Machine-learning estimates, not calculations

compound & case & functional & remark & result \\
\hline
HfO2 & +2 state of Te on interstitial sites, monoclinic & ML-estimated HSE06 & - & migration barrier 2.47 eV \\
4H-SiC & Lu at a site normally held by C adjacent to Si at an interstitial site & surrogate HSE06 & shallow levels aren't counted & +2/+1 charge-state transition energy above the VBM 1.36 eV \\